Machine-learning estimates, not calculations

Calculations on tetragonal Ni₃P(101) on orthorhombic Ag₂SiO₃(010) with ML-r²SCAN+rVV10 (remark: this method failed a lab check: work of separation) yield a work of separation of 2.09 J/m².
Calculations on the Ca(111)/Ga₂O₃(100) (β-gallia structure) interface with ML-r²SCAN+rVV10 (remark: this method failed a lab check: a work of adhesion's change between two substrates) yield a work of separation of 1.31 J/m².
With ML-r²SCAN+rVV10, we obtain for monoclinic MoO₂(100) on hexagonal K₃P(0001) (remark: this method failed a lab check: work of separation) a work of separation of 0.64 J/m².
Calculations on rhombohedral B(011̄2) on trigonal Ge₂As₂Te₅(0001) with ML-r²SCAN+rVV10 yield a work of separation of 2.27 J/m².
Calculations on orthorhombic Nb₅B₆(010) on tetragonal BaTiO₃(100) with ML-r²SCAN+rVV10 (remark: this method failed a lab check: work of separation) yield a work of separation of 2.98 J/m².
With ML-r²SCAN+rVV10, we obtain for hexagonal Pt₂Ge(101̄0) on trigonal TiS₂(0001) (remark: this method failed a lab check: work of separation) a work of separation of 1.04 J/m².
With ML-r²SCAN+rVV10, we obtain for orthorhombic CoB(001) on rhombohedral TlBiTe₂(0001) (remark: this method failed a lab check: work of separation) a work of separation of 0.9 J/m².
Calculations on C15 PrMg₂(100) on body-centered tetragonal In(101) with ML-r²SCAN+rVV10 yield a work of separation of 1.89 J/m².
With ML-r²SCAN+rVV10, we obtain for P63/mmc Sr(0001) on Fm-3m CeO2(111) (remark: this method failed a lab check: work of separation) a work of separation of 1.86 J/m².
Calculations on Ca(111) on Nb-ended Nb2AlC(0001) (211 MAX structure) with ML-r²SCAN+rVV10 (remark: this method has passed no lab check, and failed one on pairs that react) yield a work of separation of 2.31 J/m².
With ML-r²SCAN+rVV10, we obtain for P-62m Pd2Si(11-21) on P6/mmm SrAg5(10-10) a work of separation of 2.29 J/m².
Calculations on orthorhombic Y₄C₅(010) on cubic BN(110) with ML-r²SCAN+rVV10 (remark: this method failed a lab check: work of separation) yield a work of separation of 2.07 J/m².
With ML-r²SCAN+rVV10, we obtain for cubic SnF₃(100) on cubic KMnF₃(100) a work of separation of 0.64 J/m².
Calculations on P-421c Pd4S(110) on Pm-3m TiRe(110) with ML-r²SCAN+rVV10 yield a work of separation of 4.87 J/m².
Calculations on orthorhombic ScAlN₂(010) [wurtzite (10-10)] on scheelite-type HfGeO₄(001) with ML-r²SCAN+rVV10 yield a work of separation of 1.79 J/m².
Calculations on Pm-3m CsAu(110) on Pnnm OsSb2(010) with ML-r²SCAN+rVV10 yield a work of separation of 0.78 J/m².